Calculated results with some random noise added

1. 4H-SiC, P on Si's site next to a vacancy of Si: approximate HSE06 (remark: P_Si–v_Si can rearrange into a lower defect) transition level above valence band (0/-1) 2.41 eV